Rough figures, taken from calculations and perturbed at random

## baddeleyite (ZrO$_{2}$), Si-for-Zr substitution adjacent to a F interstitial
approximate HSE06 results
remark: Si_Zr–F_i(+1) can rearrange into a lower defect; Si_Zr–F_i can rearrange into a lower defect; the host may rearrange around Si_Zr–F_i(+1); the host may rearrange around Si_Zr–F_i(+2)
double donor level (2+/1+) above E$_{v}$: 0.6 eV